Machine-learning estimates for materials that may not exist (not calculations):

ML-r2SCAN meta-GGA gives CaLa7Ta7SeO32 (P1) (at 300 K) a median vg (heat carriers) of 2.6 km/s.